Formula  Symmetry  Method  Result
Y₂CaZn₁₆  R3m, #160  ML-r2SCAN, quasi-harmonic to first order  mean linear thermal expansion at 300 K by r2SCAN 18.3 10⁻⁶/K
Cs2AuHg  Amm2  ML-r2SCAN, quasi-harmonic to first order  mean linear thermal expansion at 300 K by r2SCAN 29.7 10⁻⁶/K
Sc₂HfRh₃  P4/mmm, #123  ML-r2SCAN, quasi-harmonic to first order  mean linear thermal expansion at 300 K by r2SCAN 9.3 10⁻⁶/K
SrZn₂(ScO₃)₂  P2₁2₁2₁, #19  ML-r²SCAN  mean linear thermal expansion at 300 K 9.0 ppm/K
IrRh3Bi16Ni4  P3m1  ML-r2SCAN, quasi-harmonic to first order  mean linear thermal expansion at 300 K by r2SCAN 11.7 10⁻⁶/K
SrZrN₂  P6₃/mmc, #194  ML-r2SCAN, quasi-harmonic to first order  mean linear thermal expansion at 300 K by r2SCAN 11.1 10⁻⁶/K
FeRhB  Cmcm, #63  ML-r2SCAN, quasi-harmonic to first order  mean linear thermal expansion at 300 K by r2SCAN 9.0 10⁻⁶/K
lanthanum chromite  P2₁/c, #14  ML-r2SCAN+U  mean linear thermal expansion at 300 K 7.7 ppm/K
Co20Ga3B6  Fm-3m  ML-r2SCAN, quasi-harmonic to first order  mean linear thermal expansion at 300 K by r2SCAN 13.0 10⁻⁶/K
Er₁₆SiGe₇S₈  P6₃/m, #176  ML-r2SCAN, quasi-harmonic to first order  mean linear thermal expansion at 300 K by r2SCAN 10.8 10⁻⁶/K
In₂GeTe  I4̄2d, #122  ML-r2SCAN+rVV10  mean linear thermal expansion at 300 K 6.6 ppm/K
Hf₃Pt  P4̄m2, #115  ML-r²SCAN  mean linear thermal expansion at 300 K 7.5 ppm/K
LaEu₁₂  I4/mmm, #139  ML-r2SCAN, quasi-harmonic to first order  mean linear thermal expansion at 300 K by r2SCAN 18.3 10⁻⁶/K
Sc₄SiS₂  Cmc2₁, #36  ML-r2SCAN+rVV10, quasi-harmonic to first order  mean linear thermal expansion at 300 K by r2SCAN 10.9 10⁻⁶/K
ErNiCo₂  Immm, #71  ML-r2SCAN, quasi-harmonic to first order  mean linear thermal expansion at 300 K by r2SCAN 11.4 10⁻⁶/K
HfZr₂S₆  P3̄1m, #162  ML-r2SCAN+rVV10, quasi-harmonic to first order  mean linear thermal expansion at 300 K by r2SCAN 12.5 10⁻⁶/K
Zr5AlIn2  I4/mcm  ML-r²SCAN  mean linear thermal expansion at 300 K 8.5 ppm/K
gadolinium scandate  Pnma, #62  ML-r2SCAN, quasi-harmonic to first order  mean linear thermal expansion at 300 K by r2SCAN 7.4 10⁻⁶/K
Sn₁₀B₅Pt₁₂Rh₁₈  Cmc2₁, #36  ML-r2SCAN, quasi-harmonic to first order  mean linear thermal expansion at 300 K by r2SCAN 9.0 10⁻⁶/K
Mg5ScVIrPtRh5  I4/mmm  ML-r2SCAN, quasi-harmonic to first order  mean linear thermal expansion at 300 K by r2SCAN 10.1 10⁻⁶/K
Ag4Zn  Pnma  ML-r2SCAN, quasi-harmonic to first order  mean linear thermal expansion at 300 K by r2SCAN 21.5 10⁻⁶/K
Zr₅Te₄  I4/m, #87  ML-r²SCAN  mean linear thermal expansion at 300 K 10.9 ppm/K
Ti₂ON  P4/mmm, #123  ML-r²SCAN  mean linear thermal expansion at 300 K 8.2 ppm/K
ScCoGa  C2/m, #12  ML-r2SCAN, quasi-harmonic to first order  mean linear thermal expansion at 300 K by r2SCAN 11.9 10⁻⁶/K
RbY₄Ag₃O₈  Amm2, #38  ML-r2SCAN, quasi-harmonic to first order  mean linear thermal expansion at 300 K by r2SCAN 6.2 10⁻⁶/K
TiWN₃  C2/c, #15  ML-r2SCAN, quasi-harmonic to first order  mean linear thermal expansion at 300 K by r2SCAN 5.4 10⁻⁶/K
SrGa₂Pt₃O₇  Cmce, #64  ML-r2SCAN, quasi-harmonic to first order  mean linear thermal expansion at 300 K by r2SCAN 5.2 10⁻⁶/K
Ni₂SbTe  P6̄m2, #187  ML-r2SCAN, quasi-harmonic to first order  mean linear thermal expansion at 300 K by r2SCAN 14.3 10⁻⁶/K
MgPdIn₂  Cmcm, #63  ML-r2SCAN, quasi-harmonic to first order  mean linear thermal expansion at 300 K by r2SCAN 18.0 10⁻⁶/K
LiAu₆InSn₈  P3m1, #156  ML-r2SCAN, quasi-harmonic to first order  mean linear thermal expansion at 300 K by r2SCAN 17.0 10⁻⁶/K
Y₂Ni₂O₅  Pbca, #61  ML-r²SCAN  mean linear thermal expansion at 300 K 8.0 ppm/K
Al₁₀Si₂Ge₃Se₃S₂  C2, #5  ML-r2SCAN, quasi-harmonic to first order  mean linear thermal expansion at 300 K by r2SCAN 6.0 10⁻⁶/K